Within ML-r2SCAN+rVV10 with HSE06 band edges, monolayer Sb2Te3 on MoSi2(110) (remark: this method failed a lab check) is found to have a φBn of -0.24 eV.

Within ML-r2SCAN, Sr3Al2O6 (P1) is found to have an effective mass of electrons of 0.47 mₑ.

Within ML-r2SCAN, Ca2LaNbAlCuO8 (P21/c, #14) is found to have an ion-clamped dielectric constant (r²SCAN) of 5.05.

Within ML-HSE06, CoCrO4 (Cmcm, #63) is found to have a predicted E_gap of 2.53 eV.

PbF4(001) covered by PbZrO3(001) was studied in ML-r2SCAN+rVV10 with HSE06 band edges, where its valence band discontinuity ΔEv (positive if higher in PbZrO3) equals 3.18 eV.

TiFeIrIn (F-43m) was studied in ML-r2SCAN, where its predicted E_gap equals 0.00 eV.

Within ML-HSE06, BaTb2O4 (Pnma, #62) (remark: without LO-TO splitting) is found to have a top zone-centre optical mode of 584 cm^-1.

Al(111) in contact with InTaO4(−111) was studied in ML-r2SCAN+rVV10 with HSE06 band edges, where its φBn equals 1.34 eV.